These calculated values have been blurred a little, so none is exact

| crystal | symmetry | system | method | remark | neutral binding energy [eV] |
|---|---|---|---|---|---|
| 4H-SiC | P63mc | nearest-neighbour configuration of the Si vacancy and Sc at a site normally held by Si | approximate HSE06 | Sc_Si–v_Si(0) can rearrange into a lower defect; the host may rearrange around Sc_Si–v_Si(0); Sc_Si–v_Si can rearrange into a lower defect; v_Si can rearrange into a lower defect | 0.98 |